Estimates for ideal, clean interfaces

| Compound | Method | Remark | W_sep [J/m2] |
|---|---|---|---|
| P63/mmc Er(0001) on Fd-3m SrPd2(111) | estimated r2SCAN+rVV10 | - | 2.47 |
| P63/mmc V2AlC(0001) on Fd-3m LuRh2(110) | estimated r2SCAN+rVV10 | - | 4.78 |
| NaCl-type terbium arsenide (100)/B2 thorium monotelluride (110) | estimated r2SCAN+rVV10 | - | 1.38 |
| C2/c Cu6Sn5(001) on Pm-3m LuMg(110) | estimated r2SCAN+rVV10 | - | 2.59 |
| hexagonal Mo2GaC (0001)/orthorhombic dimolybdenum carbide (010) | estimated r2SCAN+rVV10 | - | 5.18 |
| silicon carbide (100) [F-43m]/cubic sodium bromide (100) | estimated r2SCAN+rVV10 | - | 1.07 |
| cubic carbon (110)/orthorhombic germanium monosulfide (001) | estimated r2SCAN+rVV10 | - | 1.65 |
| hexagonal Nb5N6 (0001)/rhombohedral antimony (0001) | estimated r2SCAN+rVV10 | - | 1.47 |
| iron (110) on top of titanium disilicide (001) (C49 type) | estimated r2SCAN+rVV10 | this method has passed no lab check, and failed one on pairs that react | 3.96 |
| orthorhombic strontium pyrotantalate (010)/cubic VFeSb (110) | estimated r2SCAN+rVV10 | - | 1.08 |
| face-centered cubic lead (110)/bcc chromium (110) | estimated r2SCAN+rVV10 | - | 2.02 |
| beryllium (0001) on top of TaN-terminated tantalum nitride (10−11) (tungsten carbide type) | estimated r2SCAN+rVV10 | this method has passed no lab check, and failed one on pairs that react | 3.37 |
| zinc (0001) on top of C40-structured niobium disilicide (0001) | estimated r2SCAN+rVV10 | this method has passed no lab check, and failed one on pairs that react | 2.17 |
| cubic copper(I) iodide (110)/zinc-blende boron nitride (110) | estimated r2SCAN+rVV10 | - | 0.27 |
| I4/mcm Ta5Si3(110) on R-3m PtTe(0001) | estimated r2SCAN+rVV10 | - | 2.21 |
| palmierite-type Ba3P2O8 (0001)/tetragonal AlInP2 (100) [zincblende (110)] | estimated r2SCAN+rVV10 | - | 0.33 |
| hexagonal yttrium disilicide (11-20)/hexagonal Ta4AlC3 (0001) | estimated r2SCAN+rVV10 | - | 3.24 |
| tetragonal niobium phosphide (001)/MgCu2-type YNi2 (111) | estimated r2SCAN+rVV10 | - | 3.26 |
| orthorhombic Ir3Si4 (100)/L12-ordered CuAu3 (100) | estimated r2SCAN+rVV10 | - | 2.92 |
| P63/mmc Cr2AlC(0001) on Pm-3n Nb3Pt(100) | estimated r2SCAN+rVV10 | - | 5 |
| pyrochlore bismuth iridate (100)/tetragonal tin monoxide (001) | estimated r2SCAN+rVV10 | this method failed a lab check: work of separation | 0.61 |
| body-centered cubic lithium (111)/orthorhombic CaTi2O4 (001) | estimated r2SCAN+rVV10 | - | 1.42 |
| tetragonal Pt3Ge (101)/monoclinic HgCdO2 (100) | estimated r2SCAN+rVV10 | this method failed a lab check: work of separation | 1.33 |
| aluminum (001) on top of MoSi-terminated A15-structured trimolybdenum silicide (001) | estimated r2SCAN+rVV10 | this method has passed no lab check, and failed one on pairs that react | 2.96 |
| orthorhombic zirconium monosilicide (001)/FeB-type zirconium monogermanide (001) | estimated r2SCAN+rVV10 | - | 2.22 |
| cubic LuMg (111)/loellingite iron diarsenide (001) | estimated r2SCAN+rVV10 | this method failed a lab check: work of separation | 3.65 |
| cubic thorium dioxide (110)/hexagonal SrAgP (10-10) | estimated r2SCAN+rVV10 | - | 0.69 |
| tetragonal molybdenum disilicide (110)/body-centered cubic tungsten (110) | estimated r2SCAN+rVV10 | - | 5.09 |
| tetragonal cobalt distannide (100)/cubic V3Sb (110) | estimated r2SCAN+rVV10 | - | 4.12 |
| cubic lanthanum tristannide (110)/tetragonal zinc fluoride (110) | estimated r2SCAN+rVV10 | this method failed a lab check: work of separation | 1.27 |
| hexagonal silver cobalt oxide (10-10)/1:2 ordered perovskite barium magnesium niobate (10-12) | estimated r2SCAN+rVV10 | - | 1.29 |
| cubic hafnium nitride (100)/orthorhombic Nb2B3 (010) | estimated r2SCAN+rVV10 | - | 5.28 |